Surrogate-model predictions

Cu(100)/Nb5Ge3(211); ML-r2SCAN+rVV10; interface separation energy 3.3 J m-2
Au(100)/Ru2Si(001); ML-r2SCAN+rVV10; interface separation energy 2.8 J m-2
I4/mmm SnF4(001) on Pm-3m Na3OCl(100); ML-r2SCAN+rVV10; interface separation energy 0.7 J m-2
NbAs(101)/WC(10-11); ML-r2SCAN+rVV10; interface separation energy 3.7 J m-2
YbSi2(11-20)/RbSmO2(0001); ML-r2SCAN+rVV10 (remark: this method failed a lab check: work of separation); interface separation energy 0.3 J m-2
Li2Se(110)/monoclinic Ga2O3(100); ML-r2SCAN+rVV10; interface separation energy 0.7 J m-2
hexagonal CdS(0001)A/BeTe(111)B; ML-r2SCAN+rVV10; interface separation energy 1.4 J m-2
RbF(100)/TlInSe2(110); ML-r2SCAN+rVV10; interface separation energy 0.2 J m-2
MgTe(11-20)/Cs2TeBr6(100); ML-r2SCAN+rVV10; interface separation energy 0.2 J m-2
RuB2(100)/NbRu(110); ML-r2SCAN+rVV10; interface separation energy 4.7 J m-2
In(101)/Ca3WO6(001); ML-r2SCAN+rVV10 (remark: this method failed a lab check: work of separation); interface separation energy 0.9 J m-2
Zr5Te4(100)/KErS2(0001); ML-r2SCAN+rVV10 (remark: this method failed a lab check: work of separation); interface separation energy 0.2 J m-2